Values estimated by a neural network for known or invented materials

Compound & Space group & System & Theory & Remark & Result \\
\hline
In₀.₃₁₂₅Ga₀.₆₈₇₅As₀.₅₆₂₅Sb₀.₄₃₇₅/In₀.₁₂₅Al₀.₈₇₅As₀.₁₈₇₅Sb₀.₈₁₂₅, pseudomorphic on GaSb(001) & - & - & ML-HSE06 + spin-orbit coupling & this method failed a lab check & electron barrier from the first layer into the second 1.01 eV \\
amorphous Ga75Hf25 oxynitride with 13% N & - & - & ML-r2SCAN meta-GGA & a learned potential made the glass & static dielectric constant 13.9 \\
MgNa₂Te₂ & #72 & - & ML-G0W0 with spin-orbit coupling & - & estimated band gap 3.64 eV \\
InKSb₄ & #5 & temperature: 300 K & ML-r²SCAN+rVV10 & - & isotopically pure lattice thermal conductivity 1.01 W/(m K) \\
Mo₂Am₃O₁₀ & #1 & - & ML-r²SCAN+U and HSE06 & - & static dielectric constant 22.8 \\
(1 0 1)-oriented Ni₅GeIr surface & #123 & - & an ML model of the study of adsorption in HSE06+D4 (starting from r²SCAN's structures) & - & adsorption energy of F by HSE06+D4 -0.73 eV \\
amorphous Te₇₁Ge₁₉S₁₀ & - & - & ML-r²SCAN+rVV10 & a learned potential made the glass & Young's modulus 19.2 GPa \\
amorphous La37Zr25P22Hf16 oxynitride with 31% N & - & - & ML-r²SCAN+rVV10 & a learned potential made the glass & density 5.96 g/cm³ \\